Formula	Theory	Remark	ΔEf [eV/atom]
amorphous aluminum silicon scandium titanium oxide (Si/(Al+Si+Sc+Ti) = 0.33, Sc/(Al+Si+Sc+Ti) = 0.22, Ti/(Al+Si+Sc+Ti) = 0.09)	ML-DFT (r2SCAN)	a learned potential made the glass	-3.17
a-Ge-Te-Se-Si (27 at.% Te, 21 at.% Se and 14 at.% Si, balance Ge)	ML-r²SCAN+D3	a learned potential made the glass	-0.01
a-Te-Sb (14 at.% Sb, balance Te)	ML-r²SCAN+D3	a learned potential made the glass	0.07
a-S-Ge-Sb (26 at.% Ge and 8 at.% Sb, balance S)	ML-r²SCAN+D3	a learned potential made the glass	-0.26